Machine-learning estimates, not calculations

With ML-r2SCAN+rVV10, we obtain for the ZrO2(101) (tetragonal zirconia structure)–Rh(001) interface (remark: this method failed a lab check: a work of adhesion's change between two substrates) a work of separation W_sep of 1.6 J/m2.
With ML-r2SCAN+rVV10, we obtain for Fm-3m Pd(100) on I41/amd TbPO4(110) (remark: this method failed a lab check: work of separation) a work of separation W_sep of 0.9 J/m2.
Calculations on BaCu2Se2(001) (Pnma) on top of TlAgTe(001) (Pnma) with ML-r2SCAN+rVV10 yield a work of separation W_sep of 0.9 J/m2.
With ML-r2SCAN+rVV10, we obtain for Mo5Si3(100) (I4/mcm) on top of TaTe2(20-1) (C2/m) a work of separation W_sep of 1.4 J/m2.
With ML-r2SCAN+rVV10, we obtain for PdGe(101) (Pnma) on top of V6Si5(110) (Ibam) a work of separation W_sep of 3 J/m2.
With ML-r2SCAN+rVV10, we obtain for SrSn(010) (Cmcm) on top of Ag2BaS2(0001) (P-3m1) (remark: this method failed a lab check: work of separation) a work of separation W_sep of 1.1 J/m2.
With ML-r2SCAN+rVV10, we obtain for Pm-3m LaPd3(110) on Pnma GeSe(100) (remark: this method failed a lab check: work of separation) a work of separation W_sep of 1.7 J/m2.
Calculations on P42/nmc HfO2(001) on Fm-3m LaN(100) with ML-r2SCAN+rVV10 yield a work of separation W_sep of 1.9 J/m2.
With ML-r2SCAN+rVV10, we obtain for the KBr(110) (rock salt type)–Zr(0001) interface (remark: this method failed a lab check: a work of adhesion's change between two substrates) a work of separation W_sep of 0.7 J/m2.
With ML-r2SCAN+rVV10, we obtain for I41/amd Sn(101) on F-43m AlP(111)A (remark: this method failed a lab check: work of separation) a work of separation W_sep of 1.2 J/m2.
With ML-r2SCAN+rVV10, we obtain for La(111) (Fm-3m) on top of Fe(110) (Im-3m) a work of separation W_sep of 3.1 J/m2.
Calculations on the MoN(0001) (δ-MoN type)–CuZn(110) interface with ML-r2SCAN+rVV10 (remark: this method has passed no lab check, and failed one on pairs that react) yield a work of separation W_sep of 2.4 J/m2.